Formula  Symmetry  System  Method  Remark  Ionisation energy [eV]
ordered Sb2Te2.625S0.375 (10-3)  P-1, #2  from the bulk band edges  ML-r²SCAN+rVV10  -  4.9
CaTa2O6  Pbam  (100) surface, from the bulk band edges  ML-HSE06  -  8.0
MnFeB2O6 (011)  P-1, #2  from the bulk band edges  ML-r²SCAN+U  -  7.0
KDyC2Cl6 (310)  C2/c, #15  from the bulk band edges  ML-r2SCAN  4f levels left out  7.4
HfTl2Te3 (10-1)  P2_1/m, #11  from the bulk band edges  ML-HSE06  -  4.1
Al2SrSiN4 (10-10)  R-3, #148  from the bulk band edges  ML-HSE06  -  4.8
Cu4SiP8 (101)  I4_1/a, #88  from the bulk band edges  ML-r2SCAN  -  5.2
La4N4Te3 (110)  P4_2/mnm, #136  from the bulk band edges  ML-r2SCAN  -  4.0
ordered ZnTe0.2S0.8 (100)  I-4m2, #119  from the bulk band edges  ML-HSE06  -  5.8
GaSe6H2O4Mo2·2H2O (010)  P-1, #2  from the bulk band edges  ML-r²SCAN+rVV10  -  5.1
InAgAs2O7 (010)  P1, #1  from the bulk band edges  ML-r²SCAN+U  -  7.1
Mn2Ce4O7 (100)  Cmce, #64  from the bulk band edges  ML-r²SCAN+U  -  2.8
Li7H19Pd3SO22 (001)  C2/c, #15  from the bulk band edges  ML-r2SCAN  -  5.7
Ga2Ba3O6 (001)  I4/mmm, #139  from the bulk band edges  ML-HSE06  -  4.4
PdAlSiO5H (001)  P2_1/c, #14  from the bulk band edges  ML-HSE06  -  7.5
ordered ZnTe0.8Se0.2 (010)  Imm2, #44  from the bulk band edges  ML-HSE06  -  5.6
CaMnSiO4  Pnma  (100) surface, from the bulk band edges  ML-HSE06  -  4.5
MgSc2S4 (magnesium scandium sulfide)  Fd-3m, #227  (210) face, from the bulk band edges  ML-r2SCAN  -  6.3
BiSiO2N (31-1)  C2/c, #15  from the bulk band edges  ML-HSE06  -  6.8
Al4SbSiTe3 (10-10)  P3m1, #156  from the bulk band edges  ML-r2SCAN  -  4.9
Ga2Sr3N4 (001)  Pnna, #52  from the bulk band edges  ML-r2SCAN  -  2.6
TiPtY2K2O8 (101)  P2_1, #4  from the bulk band edges  ML-r2SCAN  -  4.4
Be2CdGeS4  Pmn21  (120) surface, from the bulk band edges  ML-r2SCAN  -  5.6
CrAlMnO4 (110)  Imma, #74  from the bulk band edges  ML-r²SCAN+U  -  4.9
Sm4Si2O7Te3 (100)  I4_1/amd, #141  from the bulk band edges  ML-HSE06  4f levels left out  5.2
CrNb2As2Se3S10 (102)  P2_1, #4  from the bulk band edges  ML-r²SCAN+rVV10  -  5.8
Co2NaF5 (010)  Cc, #9  from the bulk band edges  ML-r²SCAN+U  -  6.5
CaLa2O4  Fd-3m  (110) surface, from the bulk band edges  ML-HSE06  -  5.0
MoCr3Ta3O12 (11-20)  R-3, #148  from the bulk band edges  ML-r2SCAN  -  5.3
Sc2Sr2B4O11 (001)  P-1, #2  from the bulk band edges  ML-HSE06  -  7.1
CrAgO4 (100)  P2_1/c, #14  from the bulk band edges  ML-HSE06  -  8.3
TeO2 (tellurium(IV) oxide)  C2, #5  (100) face, from the bulk band edges  ML-HSE06  -  6.8